* potassium tin tribromide (No. 62): ML-r2SCAN+rVV10 shear modulus μ 8.3 GPa